Estimates, from a fitted model

# ML-estimated band gap energy [electronvolts]
rhombohedral InN3 (space group R-3m, rhombohedral): 2.7
KBr0.94N0.06O3: 4.7
Ag0.6Cu0.4BiP2S6: 1.5
Mg0.99Sr0.01O: 7.7
FeH2C3SCl3O: 2.8
Eu1.7Sm0.3IRuO6 (space group P21/c): 1.4
CsN2: 3.6
BaCuSb0.96Bi0.04Se3: 1.4
H8O6Si: 7.3
NaBe0.15Mg0.85As: 1.4
Gd0.2Lu1.8O3: 5.7
SrCaGe0.9Si0.1 (space group Pnma): 1.0
Cs2WO1.09Cl4.91: 1.2
CdCsLaS3: 3.3
Mg2Al1.4Ga0.6Se5: 2.8
Ag0.05Cs0.95YZnSe3 (space group Cmcm): 2.4
MgNd2ZnS5: 2.6
RbZrCuO3: 3.0
Pb0.01Cd0.99I2: 3.5
Cu3Sb0.8P0.2S4: 1.1
RbInI3: 2.1
AgInSiS4: 2.9
orthorhombic Na2Sr0.4Ca1.6C3S9 (space group Amm2, orthorhombic): 3.5
Ba3GaSe4Br: 2.9